# Properties predicted by machine learning for real and hypothetical materials (not simulated directly)

Task: estimate the ML-r2SCAN+rVV10 result for Li₂TeS₃ (space group No. 62).
Answer: estimated VBM–CBM gap 1.83 eV

Task: estimate the ML-r2SCAN result for Ag₃Ga₈Zn₆Sc₄ (space group No. 164).
Answer: estimated VBM–CBM gap 0.00 eV

Q: What does ML-r2SCAN+rVV10 give for TaIrRuSe₆ (space group No. 1)?
A: The estimated VBM–CBM gap is 0.38 eV.

Task: estimate the ML-PBEsol result for Li2ZrRuO6 (space group Pm).
Answer: estimated VBM–CBM gap 0.00 eV

Task: estimate the ML-r2SCAN+rVV10 result for AgSbSe3 (space group Immm).
Answer: estimated VBM–CBM gap 0.00 eV

Q: What does ML-r2SCAN give for ZrHf₂Sc (space group No. 160)?
A: The estimated VBM–CBM gap is 0.00 eV.

Task: estimate the ML-r2SCAN+rVV10 result for AcNaSe₂ (space group No. 141).
Answer: estimated VBM–CBM gap 2.62 eV

Task: estimate the ML-r2SCAN result for PbReBiH₆ (space group No. 216).
Answer: estimated VBM–CBM gap 1.25 eV